Approximate values from a learned model for real and hypothetical materials:

Q: What does ML-r2SCAN give for O in Al at 650 K?
A: The free energy of grain boundary segregation is -0.31 eV.